In place of calculations or measurements, all entries below give a machine-learned model's estimate of what the named method would yield. Some random noise has been added.

We report the estimated r2SCAN+rVV10 work of separation for a layer of Ni(111) on a substrate of monoclinic tungsten trioxide-type WO3(010) with F at 13.5 atoms per nm² sandwiched between them (remark: this method failed a lab check: a work of adhesion's change between two substrates) as 0.3 J/m².
With estimated r2SCAN, the best-site segregation energy (interface minus semiconductor interior) for YCu5 on Si(001) with an extra Mo atom between lattice sites at the interface (remark: an idealized interface) is -2.7 eV.
In this work, the interfacial dopant segregation energy for the Bi_Ge substitutional defect located at the Ge(111)/BaSi (relaxed from COD 2311051) boundary (remark: an idealized interface) at the estimated r2SCAN level is -1.81 eV.
System: Y occupying one Zn site as a nearest neighbour of a single P atom replacing Te in ZnTe (remark: all defects neutral); functional: estimated HSE06; defect-pair binding energy: 2.45 eV.
The estimated r2SCAN functional places the segregation energy per atom (most stable interface position minus a position inside the semiconductor) for an interstitial H atom at the interface between Li and Ge(001) (remark: an idealized interface) at -1.45 eV.
This section concerns a layer of W(110) on a substrate of Ga2O3(100) (β-gallia structure) with Zr impurities at 8.5e14 cm⁻² sandwiched between them (remark: this method failed a lab check: a work of adhesion's change between two substrates), whose relaxed film-substrate work of separation in estimated r2SCAN+rVV10 is 2.91 J/m².
Estimated r2SCAN | the Co_i defect at the LaSi/Ge(001) interface (remark: an idealized interface) | interfacial dopant segregation energy | -1.86 eV
Method: estimated HSE06; property: interstitial binding energy (relative to the existing neutral cluster and a distant neutral interstitial, positive if bound); structure: Si (Fd-3m) containing an extra Ag atom between lattice sites attached to the Al4V complex; value: about 2.32 eV.
As for an interface between NiGa and Si(001) containing the C-on-Si substitution (remark: an idealized interface), the segregation energy with estimated r2SCAN comes out at -0.82 eV.
